Estimated by a model fitted to DFT

Q: What does ML-estimated HSE06 give for the Br_O-Sr_Hf pair in monoclinic HfO2 (remark: shallow levels aren't counted)?
A: The transition level above valence band (+3/+1) is 0.7 eV.

Q: What does ML-HSE06 give for a vacant silicon site next to a H_i interstitial in quartz (SiO2) (P3221) (remark: shallow levels aren't counted)?
A: The -1/-2 level relative to the VBM is 4.89 eV.

Task: estimate the surrogate HSE06 result for one F atom in an interstitial position and a single Si atom replacing O side by side in baddeleyite (ZrO2) (remark: shallow levels aren't counted).
Answer: ε(+3/+1) referenced to the valence band edge 2.95 eV

Q: What does ML-estimated HSE06 give for the nearest-neighbour pair of the Re_B substitutional defect and a single Ba atom replacing B in h-BN?
A: The stabilization energy of the pair in Ba_B(-1) + Re_B(+1) → Ba_B–Re_B(0) is 1.65 eV.

Task: estimate the surrogate HSE06 result for the oxygen vacancy next to a gallium atom at an interstitial site in monoclinic Ga2O3.
Answer: equilibrium binding energy at the host's own trapped hole's level -1.46 eV

Task: estimate the surrogate r2SCAN result for Nb substituting Zn and migrating via a Zn vacancy [-1] in zinc-blende ZnTe.
Answer: activation energy for migration 1.54 eV

Task: estimate the surrogate r2SCAN result for the +3 state of vacancy-assisted Y on C sites (with V_C) in SiC (P63mc) (4H).
Answer: rate-limiting migration barrier 4.49 eV

Q: What does ML-estimated HSE06 give for Pd on the Si site paired with an extra, interstitial Cu atom in diamond cubic Si (remark: shallow levels aren't counted)?
A: The energy of the 0/-1 transition below the conduction band bottom is 0.29 eV.

Task: estimate the ML-estimated HSE06 result for a single Li atom replacing Al and substitutional Mn on the Al site side by side in wurtzite AlN (P63mc).
Answer: energy released by the reaction Li_Al(-1) + Mn_Al(+1) → Li_Al–Mn_Al(0) 1.38 eV

Q: What does ML-estimated HSE06 give for the nearest-neighbour configuration of Cd occupying one W site and the Y_W substitutional defect in tungstenite (WS2) (P63/mmc) (remark: shallow levels aren't counted)?
A: The 0/-1 level relative to the VBM is 0.39 eV.

Task: estimate the ML-estimated HSE06 result for S replacing an As atom beside Mg replacing a Ga atom in In0.5Ga0.5As, with In and Ga in alternate (001) planes (the real alloy is mostly random).
Answer: binding energy (positive if they attract) (between neutral defects) 1.36 eV

Task: estimate the ML-predicted HSE06 result for the Mg_Al-P_O complex in α-Al2O3.
Answer: fixed-charge binding energy (q = +2) 1.81 eV

Task: estimate the ML-predicted HSE06 result for a complex of the nitrogen vacancy and a lithium atom at an interstitial site in wurtzite GaN.
Answer: binding energy at E_F = mid-gap -0.19 eV

Q: What does ML-predicted HSE06 give for Y on the Sn site paired with a Sn vacancy with charge -5 in SnO2 (rutile)?
A: The migration energy is 2.81 eV.

Q: What does ML-predicted HSE06 give for the Cd_Hf-Na_Zr pair in HfZrO4 (Pc) (an ordered alloy)?
A: The charge-conserving binding energy for Cd_Hf(-1) + Na_Zr(-1) → Cd_Hf–Na_Zr(-2) is 0.67 eV.

Q: What does ML-HSE06 give for the nearest-neighbour configuration of substitutional Ag on the Ti site and Ca occupying one Ti site in anatase TiO2 (I41/amd) (remark: shallow levels aren't counted)?
A: The transition level for -3/-5 relative to the VBM is 1.98 eV.

Task: estimate the estimated HSE06 result for a F_i interstitial beside Si substituting for Sr in tetragonal SrTiO3 (remark: shallow levels aren't counted).
Answer: transition level above valence band (+1/-1) 3.05 eV

Task: estimate the ML-predicted r2SCAN result for S atom at an interstitial site in charge state 0 in hafnon, HfSiO4.
Answer: kinetic barrier to long-range diffusion 0.55 eV

Task: estimate the surrogate HSE06 result for a complex of selenium substituting for arsenic and the gallium vacancy in zinc-blende GaAs (remark: shallow levels aren't counted).
Answer: transition level for -1/-2 relative to the VBM 0.45 eV

Task: estimate the surrogate HSE06 result for the Li_i-Na_i complex in zinc-blende GaSb.
Answer: binding energy (positive if they attract) (Li_i(+1) + Na_i(+1) → Li_i–Na_i(+2)) -0.17 eV

Task: estimate the ML-predicted HSE06 result for interstitial Cl with charge +3 in LaAlO3 (rhombohedral).
Answer: hopping barrier for long-range diffusion 2.1 eV

Task: estimate the surrogate r2SCAN result for the -3 state of Cu substituting Zn and migrating via a Zn vacancy in ZnO (wurtzite).
Answer: long-range migration barrier 1.15 eV